Surrogate-model predictions

Crystal	Symmetry	System	Method	Result
monoclinic HfO2	P21/c	interstitial Li next to interstitial vanadium (V, which isn't a vacancy)	ML-HSE06	binding energy (positive if they attract) (Li_i(+1) + vanadium_i(+2) → Li_i–vanadium_i(+3)) -0.31 eV
wurtzite aluminium nitride	-	W_Al-Na_Al complex	estimated HSE06	binding energy (positive if they attract) (Na_Al(-1) + W_Al(+2) → Na_Al–W_Al(+1)) 2.8 eV
wurtzite gallium mononitride	#186	W_Ga-La_Ga complex	estimated HSE06	binding energy (positive if they attract) (Fermi level at mid-gap) 0.27 eV
elemental silicon-I	-	Oᵢ-Naᵢ complex	ML-predicted HSE06	binding energy (positive if they attract) (between neutral defects) 0.35 eV
hafnium zirconate	#7	Y_Zr-Sc_Hf complex, an ordered alloy	ML-predicted HSE06	binding energy (positive if they attract) (Fermi level at mid-gap) -0.14 eV
monoclinic zirconium(IV) oxide	#14	Cᵢ-Ga_Zr complex	ML-predicted HSE06	binding energy (positive if they attract) (Ga_Zr(-1) + C_i(0) → Ga_Zr–C_i(-1)) 1.02 eV
bixbyite diindium trioxide	-	N_O-Ca_In complex	ML-predicted HSE06	binding energy (positive if they attract) (Fermi level at mid-gap) 1.83 eV
wurtzite BeO	P63mc	Cd on Be's site next to Sc on Be's site	surrogate HSE06	binding energy (positive if they attract) (Fermi level at the conduction band's bottom) 0.6 eV